ML estimates for known or invented materials (not calculations):

ML-r²SCAN predicts that ordered Sr0.5Ca0.5CuGe(10-12) surface (P-3m1, #164) has an E_vac − EF of 3.5 eV.
ML-PBEsol gives CaNi3Zn2(30-31) surface (P6/mmm, #191) an E_vac − EF of 3.9 eV.
ML-r²SCAN predicts that the (110) surface of Nb2FeB2 (P4/mbm) has an E_vac − EF of 4.1 eV.
ML-LDA gives Sn3O(11-26) surface (R32, #155) an E_vac − EF of 4.3 eV.
ML-r2SCAN+rVV10 predicts that the (102) surface of Y4Pd3Si (Pmm2) has an E_vac − EF of 3.5 eV.
ML-r²SCAN gives the (132) surface of In6VRh5 (Cmmm) an E_vac − EF of 4.5 eV.
ML-r²SCAN predicts that Be2Ir3O9(100) surface (I23, #197) has an E_vac − EF of 6.0 eV.
ML-r²SCAN gives Nb2FeCo(110) surface (F-43m, #216) an E_vac − EF of 4.3 eV.
ML-r2SCAN+rVV10 gives the (011) surface of CuMg2Se6 (Pnnm) an E_vac − EF of 5.5 eV.
ML-r²SCAN predicts that the (010) surface of PtIr2Te6 (C2/m) has an E_vac − EF of 4.9 eV.
ML-r²SCAN gives Mg2Rh3Ga2(010) surface (Cm, #8) an E_vac − EF of 4.3 eV.
ML-r²SCAN gives CaSn5(11-21) surface (P6/mmm, #191) an E_vac − EF of 3.9 eV.